Within ML-r2SCAN, MgP6Sc5 [C2/m, no. 12] is found to have an estimated band gap of 0.00 eV. Within ML-r2SCAN, non-crystalline Si0.95Sr0.05O1.442N0.338 (remark: a learned potential made the glass) is found to have a static dielectric constant of 5.18. Mg6Zn2NiO9 [P-3m1] was studied in ML-r2SCAN, where its hole mass equals 3.7 m_e. V3Ag3Rh4W11 [P21/m] was studied in ML-r2SCAN, where its formation energy equals -0.03 eV per atom. Br3NTb2 [C2/m, no. 12] was studied in ML-HSE06 (remark: 4f levels left out), where its estimated band gap equals 3.15 eV. non-crystalline Si5Sb12Te83 (at.%) was studied in an ML model of a learned potential, where its density equals 5.74 g/cm³. β-Al0.75In0.5Ga0.75O3/β-AlInO3 on β-Al1.25In0.25Ga0.5O3(−201) was studied in an ML model of a dielectric-dependent hybrid+SOC (remark: this method failed a lab check), where its hole barrier from the first layer into the second equals -0.07 eV. a (011)-oriented BPt surface [Pnma, no. 62] was studied in ML-RPBE, where its adsorption energy of O by RPBE equals -0.37 eV. AsK2P2 [Fmmm, no. 69] was studied in ML-HSEsol, where its estimated band gap equals 1.17 eV. Within ML-r2SCAN, CrNi2O9Pt3 [P-3m1, no. 164] is found to have a shear modulus of 83 GPa. amorphous As19In39S42 was studied in ML-r2SCAN+rVV10 (remark: a learned potential made the glass), where its Young's modulus equals 42.0 GPa. Within ML-r2SCAN, CaHf6MgO26Y8 [P3, no. 143] is found to have an estimated band gap of 5.10 eV. non-crystalline Si0.56Ta0.44O1.204N0.677 was studied in ML-r2SCAN (remark: a learned potential made the glass), where its estimated gap with tail states equals 2.40 eV. AlPSZn [R3m, no. 160] (temperature: 300 K) was studied in ML-r2SCAN, where its isotopically pure lattice thermal conductivity equals 24.7 W/(m K). Within ML-r2SCAN and r2SCAN+rVV10, AgK2S4Sb [Pnn2, no. 34] is found to have an electronic permittivity of 4.72. Mg_Cu in CuInSe2 [I-42d, no. 122] was studied in ML-r2SCAN with HSE06 band edges (remark: further charges may be stable), where its transition level above valence band (+1/0) equals 0.78 eV.